Surrogate-model predictions

1. NdSb(100)/NaLuS2(0001) stack: ML-r2SCAN+rVV10 (remark: this method failed a lab check: work of separation) interface separation energy 0.4 J/m²
2. ScGe(010)/PbI2(0001) [4H polytype] stack: ML-r2SCAN+rVV10 (remark: this method failed a lab check: work of separation) interface separation energy 0.5 J/m²
3. Pd4Se(100)/YTaO4(001) stack: ML-r2SCAN+rVV10 (remark: this method failed a lab check: work of separation) interface separation energy 1.2 J/m²
4. NaO(10-10)/SnS(100) stack: ML-r2SCAN+rVV10 interface separation energy 0.6 J/m²
5. P42/mnm TiO2(100) on P-3m1 CaMg2Sb2(10-11): ML-r2SCAN+rVV10 interface separation energy 0.7 J/m²
6. Hf(10-10)/Ga3PO7(11-20) stack: ML-r2SCAN+rVV10 (remark: this method failed a lab check: work of separation) interface separation energy 4.1 J/m²
7. SrAu2O4(100)/CuInO2(01-12) stack: ML-r2SCAN+rVV10 interface separation energy 1.7 J/m²
8. Pd4S(110)/IrGe(001) stack: ML-r2SCAN+rVV10 interface separation energy 3.4 J/m²
9. NdHg(111)/Cr3C(010) stack: ML-r2SCAN+rVV10 interface separation energy 3.5 J/m²
10. Au(100)/RbHoS2(0001) stack: ML-r2SCAN+rVV10 (remark: this method failed a lab check: work of separation) interface separation energy 0.4 J/m²
11. SrTe(100)/tetragonal HfO2(100) stack: ML-r2SCAN+rVV10 interface separation energy 0.7 J/m²
12. HfSiO4(110)/BaSb2O6(11-20) stack: ML-r2SCAN+rVV10 interface separation energy 1.6 J/m²